Machine-learning estimates, not calculations

surrogate HSE06 gives a Hf-on-Al substitution neighboring a Nb-on-Al substitution in sapphire (Al2O3) (remark: shallow levels aren't counted) a charge-state transition level (+1/+2) referenced to the VBM of 4.14 eV. estimated HSE06 predicts that Ti on Hf's site next to interstitial H in HfO2 (Pca21) has a pairing energy for Ti_Hf^+1 + H_i^+1 ⇌ (Ti_Hf–H_i)^+2 (isolated defects minus complex) of 0.15 eV. ML-HSE06 predicts that a C-on-Si antisite neighboring the Mn interstitial in 4H-SiC has a pairing energy for C_Si^0 + Mn_i^0 ⇌ (C_Si–Mn_i)^0 (isolated defects minus complex) of 1.59 eV. ML-r2SCAN gives Co migration by the interstitial mechanism in ZrO2 (P42/nmc) (tetragonal, charge +2) a migration barrier of 2.22 eV.